Surrogate-model predictions (not calculations).

crystal	symmetry	case	functional	remark	result
monoclinic Gd2HfO5	Cm, monoclinic	-	ML-DFT (r2SCAN)	-	mean electron mass 0.77 m_e
hexagonal Zr4Se3	P-62m, hexagonal	-	ML-DFT (r2SCAN)	-	phonon-limited resistivity at 300 K 96 μΩ cm
SrLaIrO6	P-31c	-	ML-DFT (r2SCAN)	-	shear modulus 32.4 GPa
Ga32Te31SeS16	Cm	-	ML-HSEsol	-	estimated band gap 1.82 eV
monoclinic BaCa3O4	C2/m, monoclinic	(3 1 -1) surface	ML-RPBE	-	adsorption energy of OOH by RPBE 3.78 eV
Al0.3125Ga0.6875As0.5625P0.4375/In0.1875Al0.8125As heterojunction, coherently strained to (001)-oriented GaAs	-	-	ML-HSE06 + SOC	this method failed a lab check	electron barrier from the first layer into the second -0.09 eV
C5H11NNiO7S	P21	(101) surface	an ML model of the study of adsorption in HSE06+D4 (starting from r²SCAN's structures)	-	adsorption energy of CO by HSE06+D4 -0.38 eV
Ama2 Sr2SnS4(010) on P42/mnm MgF2(101), fit 2	-	-	ML-r²SCAN+rVV10 with HSE06 band edges	-	valence offset (film less substrate) 4.71 eV